Estimates for ideal, clean interfaces

orthorhombic InGaN2(100) [wurtzite (11-20)]/cubic Rb2Te(110) junction by estimated r²SCAN+rVV10 → ideal work of separation 0.7 J m-2